Approximate values: calculated results with some random noise added.

For GaSe on PtSeTe (remark: this method failed a lab check: barrier for holes), the hole barrier from PtSeTe into GaSe expected from approximate r2SCAN+rVV10 with HSE06 band edges is about 1.27 eV.
Applied to the GaN (0001)–Fe$_{3}$Si interface (remark: this method failed its lab check), approximate r2SCAN with HSE06 band edges gives the Φ$_{Bp}$ as 1.6 eV.
Here the segregation energy relative to bulk germanium for Tl_Ge or Tl_Si at the Ge/Si(110) interface (0.8×10¹⁴ per cm²) is given by approximate r2SCAN meta-GGA as about 0.09 eV.
In the approximate r2SCAN meta-GGA description of the Si$_{0.5}$Ge$_{0.5}$/Ge(001) heterojunction with an interfacial Ge or Si atom replaced by Bi (1.55×10¹⁴ per cm²) (remark: the alloy is an ordered stand-in), the energy at the substitutional site in the sixth Ge atomic layer relative to the main interface site is 0.10 eV.
Question: For sample 3 of the Si/amorphous Ti$_{0.50}$Si$_{0.50}$ junction with Si replaced by Ga at site 1 of the film (neighbour shell of 4 Ti and 3 Si), what is the Φ$_{Bn}$ shift in approximate HSE06+SOC? Answer: 0.1 eV.
Turning to the Si$_{0.5}$Ge$_{0.5}$/Ge(001) heterojunction with an interfacial Ge or Si atom replaced by Be (1.55×10¹⁴ per cm²) (remark: the alloy is an ordered stand-in), the approximate r2SCAN meta-GGA relative energy E$_{rel}$ on a lattice site in the 1st atomic plane of Ge (main interface site taken as zero) amounts to 0.18 eV.
Q: What is the approximate r2SCAN meta-GGA ΔG$_{seg}$ (bulk → GB) for the Pb impurity in Ir at T = 750 K? A: -1.3 eV.
Approximate r2SCAN with HSE06 band edges predicts the Φ$_{Bn}$ for the GaN (10$\bar{1}$0)–NbO interface (remark: this method failed its lab check) to be about 1.14 eV.
The approximate HSE06 hybrid DFT value of the association energy (isolated defects minus complex) for neutral defects for a sulfur-vacancy complex (VGe–SGe) in germanium (Ge) is 2.8 eV.
Going by approximate r2SCAN meta-GGA, the lowest energy found relative to the nearest-neighbour configuration for defects 4.37 Å apart in charge state -2 for the zinc–beryllium complex (ZnAl–BeAl) in aluminum nitride (AlN) should be 0.00 eV.
Evaluating the upper limit of the migration energy for three-dimensional diffusion for Al migration by the interstitial mechanism in ZrO2 (P21/c, monoclinic, charge +3) with approximate r2SCAN meta-GGA gives 2.45 eV.
Entry for a bilayer with W$_{0.25}$Mo$_{0.75}$Te$_{2}$ on top of MoSeTe (remark: this method failed a lab check: barrier for holes): approximate r2SCAN+rVV10 with HSE06 band edges hole barrier from MoSeTe into Mo$_{0.75}$W$_{0.25}$Te$_{2}$ = 0.29 eV.
Approximate HSE06 hybrid DFT electron barrier from GaAs into AlAs for the interface of AlAs on GaAs(001): 0.15 eV.
